Ba₂S₄Sn(110) slab [Ama2, No. 40], from the bulk band edges by ML-HSE06 hybrid DFT → ionization energy 6.78 eV